ML-r2SCAN+rVV10 predicts that the (331) facet of cubic Hf₄N₇ (space group Fd3̄m) has a surface energy of 1.36 J/m2.
ML-HSE06 gives Ni at the Mg position in monoclinic MgBe₇O₈ (space group Cm) (remark: further charges may be stable) a transition level above valence band (+1/0) of 1.63 eV.
ML-r2SCAN gives tetragonal NaBaPtH₃ (space group I4̄2m) a mean electron effective mass of 0.54 m_e.
ML-r2SCAN+U gives orthorhombic NaMg₂VF₈ (space group Pbcn) a hole mass of 36 m_e.
ML-r2SCAN predicts that monoclinic La₂YScPd₅Au₇ (space group Cm) has a predicted band gap of 0.00 eV.
ML-HSE06 + spin-orbit coupling gives the interface of Al₀.₁₈₇₅Ga₀.₈₁₂₅As with Si₀.₂₁₈₇₅Ge₀.₇₈₁₂₅, strained to GaAs (110) (remark: this method failed a lab check) a hole barrier from the first layer into the second of -0.55 eV.
ML-HSE06 + spin-orbit coupling predicts that the interface of In₀.₃₁₂₅Al₀.₆₈₇₅As₀.₉₃₇₅P₀.₀₆₂₅ with GaAs, strained to In₀.₅Al₀.₅P (001) (remark: this method failed a lab check) has a hole barrier from the first layer into the second of -0.32 eV.
ML-r2SCAN+U gives tetragonal GdYFe₂S₂O₁₂ (space group I4/mmm) a hole mass of 4.7 m_e.